Formula & Space group & System & Theory & E$_f$ [eV] \\
\hline
BaAg6Ir & C2/c & neutral Ba vacancy, Ba-rich & ML-r2SCAN & 3.38 \\
ZnNi4Sn2 & I4/mcm & neutral Zn vacancy, Zn-rich & ML-r2SCAN & 1.30 \\
TiRhCu & Pnma & neutral $\mathrm{V_{Cu}}$ center, Cu-rich limit & ML-r2SCAN & 1.21 \\
Mn4GaPtN2 & P-6m2 & neutral Mn vacancy, Mn-rich & ML-r2SCAN & 1.13 \\
Cu$_2$NiSb$_4$ & C2/c & neutral $\mathrm{V_{Sb}}$ center, Sb-rich limit & ML-r2SCAN & 1.17 \\
Ba$_5$Sb$_2$O$_2$ & Pmna & neutral $\mathrm{V_{O}}$ center, O-rich limit & ML-r2SCAN & 6.22 \\
AlB$_{31}$N$_{32}$ & P$\bar{4}$3m & neutral $\mathrm{V_{N}}$ center, N-rich limit & ML-r2SCAN & 6.10 \\
Sr$_3$ScSn$_2$O$_9$ & P$\bar{3}$m1 & neutral $\mathrm{V_{O}}$ center, O-rich limit & ML-r2SCAN & -0.09 \\
In$_2$HfS$_3$ & P2$_1$/m & neutral $\mathrm{V_{In}}$ center, In-rich limit & ML-r2SCAN & 0.40 \\
SrMg3SnN4 & P42/m & neutral Mg vacancy, Mg-rich & ML-r2SCAN & 5.42 \\
Li$_3$V(PO$_4$)$_2$ & C2/m & neutral $\mathrm{v_{O}}$ center, O-rich limit & ML-r2SCAN+U & 5.07 \\
K2Li2ThSe4 & Imm2 & neutral Li vacancy, Li-rich & ML-r2SCAN+rVV10 & 3.19 \\
Pd2CuCo3 & P-3m1 & neutral Cu vacancy, Cu-rich & ML-r2SCAN & 1.23 \\
Ni$_2$AlZr$_2$N$_5$ & C2/m & neutral $\mathrm{V_{N}}$ center, N-rich limit & ML-r2SCAN & 1.12 \\
Ba$_2$NiPd$_3$O$_6$ & Fmmm & neutral $\mathrm{V_{O}}$ center, O-rich limit & ML-r2SCAN & 2.89 \\
copper divanadate (Cu$_2$V$_2$O$_7$) & C2/c & neutral $\mathrm{v_{Cu}}$ center, Cu-rich limit & ML-r2SCAN & 3.50 \\
Cs10AgTl4Nb4SbTe20 & C2 & neutral Tl vacancy, Tl-rich & ML-r2SCAN & 1.45 \\
vanadium diarsenide (VAs$_2$) & C2/m & neutral $\mathrm{v_{V}}$ center, V-rich limit & ML-r2SCAN & 3.69 \\
Ba3Mg3ZrRuO12 & Amm2 & neutral O vacancy, O-rich & ML-r2SCAN & 0.53 \\
AgMg$_2$InS$_4$ & I$\bar{4}$2m & neutral $\mathrm{V_{S}}$ center, S-rich limit & ML-r2SCAN & 2.96 \\
MnPb5O8 & P-3m1 & neutral O vacancy, O-rich & ML-r2SCAN & 2.39 \\
Ba$_2$Ag & Pnma & neutral $\mathrm{V_{Ba}}$ center, Ba-rich limit & ML-r2SCAN & 1.10 \\
Cs$_3$Na$_2$Mn$_3$C$_9$Se$_9$N$_{11}$ & P2$_1$/c & neutral $\mathrm{V_{Cs}}$ center, Cs-rich limit & ML-r2SCAN & 3.72 \\
HfPd9Bi2 & P4/mmm & neutral Pd vacancy, Pd-rich & ML-r2SCAN & 0.62 \\
Ni$_5$PdO$_4$(BO$_3$)$_2$ & Pnma & neutral $\mathrm{V_{O}}$ center, O-rich limit & ML-r2SCAN+U & 2.61 \\
Ca4SnAuN & Imm2 & neutral N vacancy, N-rich & ML-r2SCAN & 2.47 \\
SrAc$_2$GeH$_4$S$_4$ & I4/mmm & neutral $\mathrm{V_{S}}$ center, S-rich limit & ML-r2SCAN & 2.52 \\
NaAgGa$_2$Te$_4$ & I$\bar{4}$ & neutral $\mathrm{V_{Ag}}$ center, Ag-rich limit & ML-r2SCAN+rVV10 & 0.55 \\
La$_2$Al$_{12}$Co$_{10}$SiP$_4$Au$_2$ & Cm & neutral $\mathrm{V_{Si}}$ center, Si-rich limit & ML-r2SCAN & 2.26 \\
SrCa$_3$Sn$_2$O$_8$ & P4$_2$/mbc & neutral $\mathrm{V_{O}}$ center, O-rich limit & ML-r2SCAN & 4.48 \\
HgPdTeO6 & P-31c & neutral O vacancy, O-rich & ML-r2SCAN & 2.10 \\
LaCuTe$_2$ & R$\bar{3}$m & neutral $\mathrm{V_{Te}}$ center, Te-rich limit & ML-HSE06+D3 & 3.56 \\